ML-r2SCAN meta-GGA gives melt-quenched amorphous Ga0.38La0.29Al0.18Sc0.15O1.5 (remark: a learned potential made the glass) a formation energy of -3.05 eV/atom. ML-r2SCAN meta-GGA gives amorphous Si95Mg5 oxynitride with 33% N (remark: a learned potential made the glass) a formation energy of -2.19 eV/atom. ML-r2SCAN meta-GGA predicts that melt-quenched amorphous SiTaOxNy (Si:Ta = 75:25, O:N = 73:27) (remark: a learned potential made the glass) has a formation energy of -2.31 eV/atom. ML-r²SCAN+D3 predicts that melt-quenched amorphous Ge0.07Si0.16Sb0.27S0.5 (remark: a learned potential made the glass) has a formation energy of -0.36 eV/atom. ML-r2SCAN meta-GGA gives melt-quenched amorphous Sc0.47Si0.36Al0.17O1.68 (remark: a learned potential made the glass) a formation energy of -3.29 eV/atom. ML-r2SCAN meta-GGA predicts that melt-quenched amorphous Ta0.55Si0.36Al0.09O2.23 (remark: a learned potential made the glass) has a formation energy of -2.94 eV/atom. ML-r2SCAN meta-GGA gives amorphous As75Y25 oxide (remark: a learned potential made the glass) a formation energy of -2.29 eV/atom. ML-r2SCAN meta-GGA gives amorphous Si89Sc8Ta3 oxynitride with 6% N (remark: a learned potential made the glass) a formation energy of -2.82 eV/atom. ML-r2SCAN meta-GGA gives amorphous Sb54Al38Mg8 oxide (remark: a learned potential made the glass) a formation energy of -2.33 eV/atom. ML-r²SCAN+D3 predicts that amorphous As12Ga9S29Te50 (remark: a learned potential made the glass) has a formation energy of -0.07 eV/atom. ML-r2SCAN meta-GGA predicts that amorphous Sc45Si29Ta26 oxynitride with 30% N (remark: a learned potential made the glass) has a formation energy of -2.60 eV/atom. ML-r2SCAN meta-GGA predicts that melt-quenched amorphous Si0.56Mg0.32Ta0.12O1.74 (remark: a learned potential made the glass) has a formation energy of -2.92 eV/atom. ML-r2SCAN meta-GGA predicts that melt-quenched amorphous Ga0.69Ti0.31O1.655 (remark: a learned potential made the glass) has a formation energy of -2.51 eV/atom. ML-r2SCAN meta-GGA gives melt-quenched amorphous Al0.57La0.25Sc0.1Si0.08O1.54 (remark: a learned potential made the glass) a formation energy of -3.34 eV/atom. ML-r²SCAN+D3 gives melt-quenched amorphous Ge0.45Si0.29Te0.03Se0.23 (remark: a learned potential made the glass) a formation energy of -0.10 eV/atom. ML-r²SCAN+D3 gives amorphous As8Si6Se76S10 (remark: a learned potential made the glass) a formation energy of -0.03 eV/atom.